Estimates from a network trained on simulations for real and hypothetical materials (not calculations).

Within ML-r2SCAN, glassy Ta0.7Al0.3 (remark: a learned potential made the glass) is found to have a formation energy of 0.0 eV/atom.

Within ML-r2SCAN, amorphous Fe68B9Ga14Ti9 (remark: a learned potential made the glass) is found to have a density of 7.2 g/cm³.

Within ML-r2SCAN, a Nb6C5/InGaP2(001) stack is found to have an interface energy of 0.7 J/m².

MnPdSeO6 (space group P-31c) was studied in ML-r2SCAN+U and HSE06, where its static dielectric constant equals 12.

ScNi2Ga on N-terminated diamond(110) was studied in ML-r2SCAN with HSE06 band edges (remark: this method failed a lab check), where its electron barrier equals 2.4 eV.

the β-(Al0.375Ga0.625)2O3/β-Al0.25In0.5Ga1.25O3 heterojunction (substrate: β-Ga2O3(−201)) was studied in an ML model of a dielectric-dependent hybrid+SOC (remark: this method failed a lab check), where its electron barrier from the first layer into the second equals -0.6 eV.

Within ML-HSE06, BaBiO(AlO3) (space group Pnma) is found to have a predicted band gap of 4.6 eV.

Tl and W on each other's sites in Tl2W2O9 (space group Pbcn) (charge: 0) was studied in ML-r2SCAN, where its energy to exchange two nearby atoms equals 3.1 eV.

Within ML-HSE06, the (10-12) surface of CuMnO2 (space group P63/mmc) (from the bulk band edges) is found to have an ionization potential of 5.3 eV.

Within ML-r2SCAN, glassy Zr0.7Mo0.1B0.2 (remark: a learned potential made the glass) is found to have a formation energy of -0.1 eV/atom.

Mn on Hf's site in HfGe2O6 (space group C2/c) was studied in ML-r2SCAN with HSE06 band edges (remark: further charges may be stable), where its transition level above valence band (0/-1) equals 2.8 eV.

Within ML-r2SCAN, AuAlS2 (space group Cc) (T/K = 300) is found to have an isotopically pure lattice thermal conductivity of 4 W/(m K).